Estimates from a network trained on simulations for known or invented materials

Calculations on Gd at the Ca position in dicalcium ruthenate [Pnma, no. 62] with ML-HSE06 (remark: further charges may be stable; 4f levels left out) yield a transition level above valence band (+1/0) of 1.9 eV.
With ML-HSE06 with spin–orbit coupling, we obtain for AlxGa1−xSb (x = 0.125)/In0.0625Al0.9375As0.625Sb0.375 grown on InP(001) (remark: this method failed a lab check) an electron barrier from the first layer into the second of -0.1 eV.
Calculations on Sr2Au5Al5 [Amm2, no. 38] with ML-r2SCAN yield a bulk modulus of 87 GPa.
Calculations on BaNa2MnV2O8 [P-3, no. 147] with ML-HSE06 yield an electronic permittivity of 3.5.
With ML-HSE06 with spin–orbit coupling, we obtain for ZnS1−xTex (x = 0.875)/Hg0.3125Zn0.6875S0.5Se0.125Te0.375 grown on GaAs0.3125P0.6875(001) (remark: this method failed a lab check) an electron barrier from the first layer into the second of -0.7 eV.
Calculations on amorphous Ga15Pb8S77 with an ML model of a learned potential yield a density of 3.0 g/cm³.
Calculations on a neutral As monovacancy in W12Si24As43 [Cmm2, no. 35] (under arsenic-rich conditions) with ML-r2SCAN yield a formation energy of 1.2 eV.
Calculations on the (21-31) surface of Ni3Ir4 [R3] with ML-r2SCAN yield a surface energy of 2.4 J/m².